Surrogate-model predictions

We ran ML-estimated r2SCAN+rVV10 on CaO(100) with a Fe₃Al(110) overlayer (remark: this method failed a lab check: work of separation) and found that its work per unit area to separate the interface into two free surfaces is 1.26 J/m².

We ran ML-estimated r2SCAN+rVV10 on Cmcm TaB(111) on C2/m TaAs2(20-1) and found that its work per unit area to separate the interface into two free surfaces is 2.89 J/m².

We ran ML-estimated r2SCAN+rVV10 on K₂SnCl₆(100) with a Nb₄N₅(001) overlayer (remark: this method failed a lab check: work of separation) and found that its work per unit area to separate the interface into two free surfaces is 0.79 J/m².

We ran ML-estimated r2SCAN+rVV10 on Y₃Ge₅(001) with a Pt(110) overlayer and found that its work per unit area to separate the interface into two free surfaces is 4.3 J/m².